Surrogate-model predictions

Formula; Functional; Remark; Interfacial work of separation [J/m²]
Pm-3m TmAu(100) on Fm-3m HfO2(110); ML-r2SCAN+rVV10; this method failed a lab check: work of separation; 2.3
film of Mo₂C (010) [Pbcn] on LaNi₂ (110) [Fd3̄m]; ML-r2SCAN+rVV10; -; 3.7